Estimated by a model fitted to DFT

I4/mmm In (001)/Pnma HfSi (210) was studied in ML-r2SCAN+rVV10, where its work per unit area to separate the interface into two free surfaces equals 1.49 J/m².
P6₂22 TaGe₂ (10-10)/Fm-3m Cu (100) was studied in ML-r2SCAN+rVV10, where its work per unit area to separate the interface into two free surfaces equals 2.73 J/m².
Within ML-r2SCAN+rVV10, P4/mbm V₃B₂ (201)/I4/mmm In (110) is found to have a work per unit area to separate the interface into two free surfaces of 2.34 J/m².
Within ML-r2SCAN+rVV10, Fm-3m SrO (100)/I-42d CuAlS₂ (110) is found to have a work per unit area to separate the interface into two free surfaces of 0.95 J/m².
P-3m1 Ag₂F (01-11)/I-42d AgAlTe₂ (101) was studied in ML-r2SCAN+rVV10 (remark: this method failed a lab check: work of separation), where its work per unit area to separate the interface into two free surfaces equals 0.93 J/m².
P-6m2 ZrTe (11-20)/R-3m Bi (0001) was studied in ML-r2SCAN+rVV10, where its work per unit area to separate the interface into two free surfaces equals 0.7 J/m².
R-3m Bi (01-12)/Pnma BaBr₂ (101) was studied in ML-r2SCAN+rVV10 (remark: this method failed a lab check: work of separation), where its work per unit area to separate the interface into two free surfaces equals 0.27 J/m².
Within ML-r2SCAN+rVV10, P4₂/mnm NiF₂ (100)/Pm-3m RbCaF₃ (110) is found to have a work per unit area to separate the interface into two free surfaces of 1.01 J/m².
Within ML-r2SCAN+rVV10, C2/m CuAl (11-2)/P6/mmm ScB₂ (10-11) is found to have a work per unit area to separate the interface into two free surfaces of 3.09 J/m².
Within ML-r2SCAN+rVV10, P-6m2 MoC (11-20)/I4/mcm CuAl₂ (211) is found to have a work per unit area to separate the interface into two free surfaces of 3.39 J/m².
P4/mbm Nb3B2(100) on Pm-3m BaZrO3(110) was studied in ML-r2SCAN+rVV10 (remark: this method failed a lab check: work of separation), where its work per unit area to separate the interface into two free surfaces equals 1.98 J/m².
Pm-3m FeNi3(111) on P63mc CdS(0001)A was studied in ML-r2SCAN+rVV10 (remark: this method failed a lab check: work of separation), where its work per unit area to separate the interface into two free surfaces equals 1.89 J/m².
Ru(0001) on KCl(110) (rock salt structure) was studied in ML-r2SCAN+rVV10 (remark: this method failed a lab check: a work of adhesion's change between two substrates), where its reversible work per unit area to separate the interface into two free surfaces equals 0.58 J/m².
Within ML-r2SCAN+rVV10, R-3m Ba₃As₂O₈ (0001)/P4/nmm NdOBr (001) is found to have a work per unit area to separate the interface into two free surfaces of 0.24 J/m².
Fm-3m NiO(100) on P4/nmm PbClF(001) was studied in ML-r2SCAN+rVV10, where its work per unit area to separate the interface into two free surfaces equals 0.53 J/m².
Within ML-r2SCAN+rVV10, Ce (111) on a HfSi (111) (FeB structure) substrate (remark: this method has passed no lab check, and failed one on pairs that react) is found to have a reversible work per unit area to separate the interface into two free surfaces of 2.75 J/m².
Within ML-r2SCAN+rVV10, Pm-3m CoGa (111)/Im-3m Nb (111) is found to have a work per unit area to separate the interface into two free surfaces of 4.67 J/m².
Within ML-r2SCAN+rVV10, C2/m Ni3Sn4(100) on Fm-3m BaO(100) (remark: this method failed a lab check: work of separation) is found to have a work per unit area to separate the interface into two free surfaces of 1.51 J/m².
Within ML-r2SCAN+rVV10, P6322 Ni3N(0001) on P-3m1 Ni2In3(10-10) is found to have a work per unit area to separate the interface into two free surfaces of 3.34 J/m².
Fm-3m Pt (100)/P-3m1 TiTe₂ (0001) was studied in ML-r2SCAN+rVV10, where its work per unit area to separate the interface into two free surfaces equals 1.75 J/m².
I-42m Cu₂HgGeS₄ (110)/C2/m Gd₃BiO₃ (20-1) was studied in ML-r2SCAN+rVV10, where its work per unit area to separate the interface into two free surfaces equals 1.69 J/m².
I4₁/amd BaCu₂O₂ (001)/Cmcm Sr₃Sn₂O₇ (100) was studied in ML-r2SCAN+rVV10, where its work per unit area to separate the interface into two free surfaces equals 1.79 J/m².
Al (001) on a Ta-terminated Ta₂N (10−11) (ε-Fe2N structure) substrate was studied in ML-r2SCAN+rVV10 (remark: this method has passed no lab check, and failed one on pairs that react), where its reversible work per unit area to separate the interface into two free surfaces equals 3.94 J/m².
P-3m1 BaMg₂Bi₂ (10-11)/P-31m CaSb₂O₆ (11-20) was studied in ML-r2SCAN+rVV10, where its work per unit area to separate the interface into two free surfaces equals 1.19 J/m².
Fd-3m PrPt₂ (111)/Im-3m Nb (111) was studied in ML-r2SCAN+rVV10, where its work per unit area to separate the interface into two free surfaces equals 3.64 J/m².
Pm-3m NbIr3(110) on C2/c Pd5B2(100) was studied in ML-r2SCAN+rVV10, where its work per unit area to separate the interface into two free surfaces equals 4.52 J/m².
Pm-3m TiTc (100)/P4/nmm TaMoN (001) was studied in ML-r2SCAN+rVV10, where its work per unit area to separate the interface into two free surfaces equals 4.93 J/m².
I4₁/a BaMoO₄ (101)/Pnma NaMgF₃ (101) was studied in ML-r2SCAN+rVV10, where its work per unit area to separate the interface into two free surfaces equals 0.58 J/m².
Within ML-r2SCAN+rVV10, Pnma PtGe (001)/P-4m2 AlGaAs₂ (100) [zincblende (110)] (remark: this method failed a lab check: work of separation) is found to have a work per unit area to separate the interface into two free surfaces of 1.27 J/m².
Within ML-r2SCAN+rVV10, Mo (110) on an Y-terminated YB₂ (0001) (aluminium diboride structure) substrate (remark: this method has passed no lab check, and failed one on pairs that react) is found to have a reversible work per unit area to separate the interface into two free surfaces of 3.19 J/m².
Within ML-r2SCAN+rVV10, Pm-3m TaIr₃ (111)/Fm-3m Na₂S (111) (remark: this method failed a lab check: work of separation) is found to have a work per unit area to separate the interface into two free surfaces of 0.72 J/m².
Pm-3m PrMg (111)/P-3m1 Sc₂C (0001) was studied in ML-r2SCAN+rVV10, where its work per unit area to separate the interface into two free surfaces equals 1.89 J/m².